Estimates for ideal, clean interfaces

Within ML-predicted r²SCAN+rVV10, the Os(0001)/V2AlC(0001) interface is found to have a work of separation of 6.37 J/m².
Within ML-predicted r²SCAN+rVV10, Pm-3m SrTl(110) on P63/mmc Cd(10-11) is found to have a work of separation of 1.37 J/m².
Within ML-predicted r²SCAN+rVV10, P21/m Bi2In4S9(100) on I-42d CuAlSe2(110) is found to have a work of separation of 0.49 J/m².
Re(0001) on Nb-ended NbB2(0001) (aluminium diboride structure) was studied in ML-predicted r²SCAN+rVV10 (remark: this method has passed no lab check, and failed one on pairs that react), where its work of separation equals 5.62 J/m².
Within ML-predicted r²SCAN+rVV10, the InBi(001)/OsAl2(001) interface (remark: this method failed a lab check: work of separation) is found to have a work of separation of 1.09 J/m².
Within ML-predicted r²SCAN+rVV10, the HfH2(112)/V3Sb(100) interface is found to have a work of separation of 3.53 J/m².
the Hf3Al3C5(0001)/WC(10-11) interface was studied in ML-predicted r²SCAN+rVV10, where its work of separation equals 3.12 J/m².
the In(001)/ThCl4(001) interface was studied in ML-predicted r²SCAN+rVV10 (remark: this method failed a lab check: work of separation), where its work of separation equals 0.27 J/m².
the Y3TaO7(010)/B6O(01-12) interface was studied in ML-predicted r²SCAN+rVV10, where its work of separation equals 1.42 J/m².
the YCu5(0001)/Mg4Ta2O9(0001) interface was studied in ML-predicted r²SCAN+rVV10 (remark: this method failed a lab check: work of separation), where its work of separation equals 1.49 J/m².
Within ML-predicted r²SCAN+rVV10, the Nb2B3(010)/V(110) interface is found to have a work of separation of 4.48 J/m².
the HfB12(110)/Ta3B2(110) interface was studied in ML-predicted r²SCAN+rVV10, where its work of separation equals 5.62 J/m².
the Pd3Sn(110)/Hf5Ge3(10-11) interface was studied in ML-predicted r²SCAN+rVV10, where its work of separation equals 3.99 J/m².
the TiRe(100)/Ti3O(0001) interface was studied in ML-predicted r²SCAN+rVV10, where its work of separation equals 5.84 J/m².
Within ML-predicted r²SCAN+rVV10, the Hf5Si3(10-10)/Na2Se(110) interface (remark: this method failed a lab check: work of separation) is found to have a work of separation of 1.32 J/m².
Pm-3m TmIn3(110) on Pbcn V2C(010) was studied in ML-predicted r²SCAN+rVV10, where its work of separation equals 3.02 J/m².
the SrS2(001)/BaZrO3(110) interface was studied in ML-predicted r²SCAN+rVV10, where its work of separation equals 1.15 J/m².
Within ML-predicted r²SCAN+rVV10, the Sc3InN(110)/cubic TaN(100) interface is found to have a work of separation of 1.97 J/m².
Within ML-predicted r²SCAN+rVV10, the Ag(111)/CsAuCl3(112) interface (remark: this method failed a lab check: work of separation) is found to have a work of separation of 0.8 J/m².
the Ni2B(211)/TiAlN2(001) [rock salt (100)] interface was studied in ML-predicted r²SCAN+rVV10, where its work of separation equals 3.02 J/m².
the Cu(110)/LaYO3(001) interface was studied in ML-predicted r²SCAN+rVV10 (remark: this method failed a lab check: work of separation), where its work of separation equals 1.61 J/m².
the HfMo2(110)/V3S(100) interface was studied in ML-predicted r²SCAN+rVV10, where its work of separation equals 4.35 J/m².
the SiC(100) [F-43m]/RbF(100) interface was studied in ML-predicted r²SCAN+rVV10, where its work of separation equals 0.29 J/m².
Pm-3m TbZn(100) on I4/mcm CuAl2(211) was studied in ML-predicted r²SCAN+rVV10, where its work of separation equals 2.66 J/m².